Estimated by a model fitted to DFT

When TiN(001) on a Ga-ended Ti2GaC(0001) (211 MAX structure) substrate is calculated with estimated r²SCAN+rVV10 (remark: this method has passed no lab check, and failed one on pairs that react), the work of separation W_sep is 1.4 J/m².
When a film of SrPd2(110) on Ge(110) is calculated with estimated r²SCAN+rVV10 (remark: this method failed a lab check: work of separation), the work of separation W_sep is 2.5 J/m².
We ran estimated r²SCAN+rVV10 on a film of Th(111) on Zr5Te6(10-10) and found that its work of separation W_sep is 1.7 J/m².
When P6/mmm HfB2(11-20) on Pm-3m LaMg(100) is calculated with estimated r²SCAN+rVV10, the work of separation W_sep is 3 J/m².
When a film of RuAl(100) on In(110) is calculated with estimated r²SCAN+rVV10, the work of separation W_sep is 4.2 J/m².
When a film of HfMo2(111) on Bi2Se3(0001) is calculated with estimated r²SCAN+rVV10 (remark: this method failed a lab check: work of separation), the work of separation W_sep is 2.7 J/m².
We ran estimated r²SCAN+rVV10 on a film of V2C(110) on ZrTe(10-11) and found that its work of separation W_sep is 3.3 J/m².
When a film of Ni3S2(21-31) on KYS2(10-14) is calculated with estimated r²SCAN+rVV10 (remark: this method failed a lab check: work of separation), the work of separation W_sep is 0.8 J/m².
We ran estimated r²SCAN+rVV10 on Fm-3m LiBr(110) on Ia-3 La2O3(110) and found that its work of separation W_sep is 0.9 J/m².
We ran estimated r²SCAN+rVV10 on P-3m1 Ta2C(0001) on Pnma Co2Si(001) and found that its work of separation W_sep is 5 J/m².
We ran estimated r²SCAN+rVV10 on a film of YNiBi(100) on RbCaF3(110) and found that its work of separation W_sep is 0.9 J/m².
We ran estimated r²SCAN+rVV10 on a film of NiB(110) on CaMg2Sb2(0001) (remark: this method failed a lab check: work of separation) and found that its work of separation W_sep is 2.1 J/m².